* amorphous 79.5TiO2-20.5Bi2O3 (mol%): ML-r²SCAN+rVV10 (remark: a learned potential made the glass) elastic modulus (E) 90 GPa
* a-Si0.79W0.21O1.691N0.346: ML-r²SCAN+rVV10 (remark: a learned potential made the glass) elastic modulus (E) 79 GPa
* a-Au48N23H29 (2.321 g/cm3): ML-r²SCAN+rVV10 (remark: a learned potential made the glass) elastic modulus (E) 85 GPa
* amorphous Hf60Si20Fe20 oxide: ML-r²SCAN+rVV10 (remark: a learned potential made the glass) elastic modulus (E) 117 GPa
* a-Ga39Ge13Si48: ML-r²SCAN+rVV10 (remark: a learned potential made the glass) elastic modulus (E) 96 GPa
* amorphous 52SiO2·31HfO2·17TiO2: ML-r²SCAN+rVV10 (remark: a learned potential made the glass) elastic modulus (E) 84 GPa
* amorphous Zr67Ti14As11Hf8 oxide: ML-r²SCAN+rVV10 (remark: a learned potential made the glass) elastic modulus (E) 128 GPa
* a-Si63C6N27H4 (2.424 g/cm3): ML-r²SCAN+rVV10 (remark: a learned potential made the glass) elastic modulus (E) 146 GPa
* amorphous SiBaLaON (28.7 at.% Si, 7 at.% Ba, 5.3 at.% La, 32.5 at.% O and 26.6 at.% N): ML-r²SCAN+rVV10 (remark: a learned potential made the glass) elastic modulus (E) 96 GPa
* amorphous 58.2SiO2-28.4Al2O3-13.5Y2O3 (mol%): ML-r²SCAN+rVV10 (remark: a learned potential made the glass) elastic modulus (E) 98 GPa
* amorphous Fe57Co34P9 alloy: ML-DFT-r2SCAN (remark: a learned potential made the glass; the modulus is about 15% above a fully relaxed glass's) elastic modulus (E) 153 GPa
* amorphous 29.9Al2O3-58.4SiO2-11.7BaO (mol%): ML-r²SCAN+rVV10 (remark: a learned potential made the glass) elastic modulus (E) 80 GPa